Surrogate-model predictions

1. P-3m1 ZrTe2(0001) on R-3 Mo3Te4(01-12): surrogate r²SCAN+rVV10 work of separation W_sep 0.2 J m-2
2. PrH2(111) (Fm-3m) deposited on C(111) (Fd-3m): surrogate r²SCAN+rVV10 (remark: this method failed a lab check: work of separation) work of separation W_sep 3.6 J m-2
3. ZrSi2(021) (Cmcm) deposited on InPO4(001) (Cmcm): surrogate r²SCAN+rVV10 (remark: this method failed a lab check: work of separation) work of separation W_sep 1.7 J m-2
4. TiRe(110) (Pm-3m) deposited on MoO3(100) (Pnma): surrogate r²SCAN+rVV10 (remark: this method failed a lab check: work of separation) work of separation W_sep 3.1 J m-2